{"formula": "Be3Ga2Si6O18", "sg": "C222", "case": "V_O center, optimal growth conditions for forming the defect", "xc": "ML-r²SCAN with HSE06 band edges", "remark": "further charges may be stable", "formation energy with the Fermi level at midgap [eV]": 2.0}